# Surrogate-model predictions

Al8As7P in F-43m, cubic by ML-r²SCAN+rVV10 => lattice contribution to the thermal conductivity at room temperature (directional average, single isotope per element, r2SCAN + BTE) 69 W m⁻¹ K⁻¹
AgCuV2O6 in P1 by ML-r2SCAN meta-GGA => lattice contribution to the thermal conductivity at room temperature (directional average, single isotope per element, r2SCAN + BTE) 1.68 W m⁻¹ K⁻¹
Sr3Sn2 in P4_32_12, tetragonal, at 300 K by ML-r2SCAN meta-GGA => lattice thermal conductivity κ_pure of isotopically pure material 0.97 W m⁻¹ K⁻¹
Dy2Al3P3O3 in P2_1, monoclinic, at 300 K by ML-r2SCAN meta-GGA => lattice thermal conductivity κ_pure of isotopically pure material 6.7 W m⁻¹ K⁻¹
Mg3Ag3HgSb5 in Cc, monoclinic, temperature: 300 by ML-r²SCAN+rVV10 => lattice contribution to the thermal conductivity at room temperature (directional average, single isotope per element, r2SCAN + BTE) 0.58 W m⁻¹ K⁻¹
Be2Cd2TeSe3 in C2, monoclinic, at 300 K by ML-r²SCAN+rVV10 => lattice thermal conductivity κ_pure of isotopically pure material 6.4 W m⁻¹ K⁻¹
CaAl2O4 in P21/m by ML-r2SCAN meta-GGA => lattice contribution to the thermal conductivity at room temperature (directional average, single isotope per element, r2SCAN + BTE) 16.9 W m⁻¹ K⁻¹
Ti2Nb3Co4CuGe5 in C2, monoclinic by ML-r2SCAN meta-GGA => lattice contribution to the thermal conductivity at room temperature (directional average, single isotope per element, r2SCAN + BTE) 19.0 W m⁻¹ K⁻¹
Li6MgO4 in Cmcm, orthorhombic, at 300 K by ML-r2SCAN meta-GGA => lattice thermal conductivity κ_pure of isotopically pure material 6.5 W m⁻¹ K⁻¹
Mn3O2(TeO3)2 in C2/c, monoclinic, at 300 K by ML-r²SCAN+U => lattice thermal conductivity κ_pure of isotopically pure material 2.15 W m⁻¹ K⁻¹
Sc4BN5 in P21, at 300 K by ML-r2SCAN meta-GGA => lattice thermal conductivity κ_pure of isotopically pure material 9.1 W m⁻¹ K⁻¹
AlGa3F12 in P-3m1, trigonal by ML-r2SCAN meta-GGA => lattice contribution to the thermal conductivity at room temperature (directional average, single isotope per element, r2SCAN + BTE) 7.4 W m⁻¹ K⁻¹
Li4Be3(FeO4)3Br in P-43n, cubic, at 300 K by ML-r2SCAN meta-GGA => lattice thermal conductivity κ_pure of isotopically pure material 9.1 W m⁻¹ K⁻¹
CsLiLaCeS4 in P-1, triclinic, at 300 K by ML-r²SCAN+rVV10 => lattice thermal conductivity κ_pure of isotopically pure material 2.01 W m⁻¹ K⁻¹
Pr3SmAg4Te8 in Fdd2, orthorhombic, at 300 K by ML-r²SCAN+rVV10 => lattice thermal conductivity κ_pure of isotopically pure material 0.58 W m⁻¹ K⁻¹
LaNd2Ta3O12 in Pma2, orthorhombic, at 300 K by ML-r2SCAN meta-GGA => lattice thermal conductivity κ_pure of isotopically pure material 2.26 W m⁻¹ K⁻¹
Mn2NiTeO6 in P21/c, at 300 K by ML-r²SCAN+U => lattice thermal conductivity κ_pure of isotopically pure material 3.9 W m⁻¹ K⁻¹
MnAlBO5 in R-3, at 300 K by ML-r²SCAN+U => lattice thermal conductivity κ_pure of isotopically pure material 33 W m⁻¹ K⁻¹
Sn3Mo2WO12 in P2_1/c, monoclinic, temperature: 300 by ML-r2SCAN meta-GGA => lattice contribution to the thermal conductivity at room temperature (directional average, single isotope per element, r2SCAN + BTE) 2.55 W m⁻¹ K⁻¹
Dy2TaNbO8 in P2_1, monoclinic by ML-r2SCAN meta-GGA => lattice contribution to the thermal conductivity at room temperature (directional average, single isotope per element, r2SCAN + BTE) 3.14 W m⁻¹ K⁻¹
Os3TiO8 in P63mc, at 300 K by ML-r²SCAN+U => lattice thermal conductivity κ_pure of isotopically pure material 12.9 W m⁻¹ K⁻¹
Ge2SeS in P2_1/m, monoclinic, at 300 K by ML-r²SCAN+rVV10 => lattice thermal conductivity κ_pure of isotopically pure material 4.3 W m⁻¹ K⁻¹
YVSeS3 in P-1, triclinic, at 300 K by ML-r²SCAN+rVV10 => lattice thermal conductivity κ_pure of isotopically pure material 1.99 W m⁻¹ K⁻¹
Ir2HgSiTe3S in Cm, monoclinic, at 300 K by ML-r²SCAN+rVV10 => lattice thermal conductivity κ_pure of isotopically pure material 2.47 W m⁻¹ K⁻¹